{"formula": "Hf2FeSrSb4", "sg": "#63", "xc": "ML-r²SCAN", "maximum spin moment within an atomic sphere [μB]": 2.72}
{"formula": "C34H26O4", "sg": "P-1", "xc": "ML-r2SCAN+rVV10 shifted to the HSE06 gap", "direct absorption coefficient at 589 nm [per μm]": 0.0}
{"formula": "LiMg2NTe", "sg": "P21", "xc": "ML-r2SCAN shifted to the HSE06 gap", "direct absorption coefficient at 589 nm [per μm]": 0.0}
{"formula": "Sn3Al2Nb3C4", "sg": "#1", "xc": "ML-r2SCAN+rVV10", "bulk modulus B [GPa]": 108}